Machine-learning estimates, not calculations

Formula	Method	Remark	Work of separation [J/m²]
MoSi$_2$(001) (I4/mmm)/K$_2$SiF$_6$(110) (Fm$\bar{3}$m) interface	ML-r2SCAN+rVV10	this method failed a lab check: work of separation	0.35
SrCO$_3$(100) (Pnma)/SiO$_2$(101) (I$\bar{4}$2d) interface	ML-r2SCAN+rVV10	-	2.23
TiH$_2$(101) (I4/mmm)/Ta(110) (Im$\bar{3}$m) interface	ML-r2SCAN+rVV10	-	3.92
YH$_2$(111) (Fm$\bar{3}$m)/Nb(100) (Im$\bar{3}$m) interface	ML-r2SCAN+rVV10	-	2.37
Ru(10$\bar{1}$1) (P6$_3$/mmc)/Co(100) (Fm$\bar{3}$m) interface	ML-r2SCAN+rVV10	-	4.83
In(101) (I4/mmm)/GeSb$_2$Te$_4$(0001) (R$\bar{3}$m) interface	ML-r2SCAN+rVV10	this method failed a lab check: work of separation	0.48
Au(100) (Fm$\bar{3}$m)/YF$_3$(010) (Pnma) interface	ML-r2SCAN+rVV10	this method failed a lab check: work of separation	0.38
ZrGe$_2$(001) (Cmcm)/NdSe(100) (Fm$\bar{3}$m) interface	ML-r2SCAN+rVV10	-	1.34
PdCoO$_2$(01$\bar{1}$2) (R$\bar{3}$m)/YH$_2$(111) (Fm$\bar{3}$m) interface	ML-r2SCAN+rVV10	-	2.75
MoP(10$\bar{1}$0) (P$\bar{6}$m2)/SrHg(110) (Pm$\bar{3}$m) interface	ML-r2SCAN+rVV10	-	2.25
Cmcm ScSi(001) on P63/mmc BaAgSb(10-12)	ML-r2SCAN+rVV10	this method failed a lab check: work of separation	1.27
R-3m LiPb(01-12) on Pm-3m TlBr(110)	ML-r2SCAN+rVV10	this method failed a lab check: work of separation	0.48
TaS$_2$(0001) (P6$_3$/mmc)/LaB$_6$(111) (Pm$\bar{3}$m) interface	ML-r2SCAN+rVV10	-	1.07
YGe(010) (Cmcm)/ZnF$_2$(101) (P4$_2$/mnm) interface	ML-r2SCAN+rVV10	this method failed a lab check: work of separation	1.72
LaPd$_3$(110) (Pm$\bar{3}$m)/WC(10$\bar{1}$0) (P$\bar{6}$m2) interface	ML-r2SCAN+rVV10	-	3.39
P6/mmm LaGa2(0001) on P63/mmc SrAgP(0001)	ML-r2SCAN+rVV10	this method failed a lab check: work of separation	1.96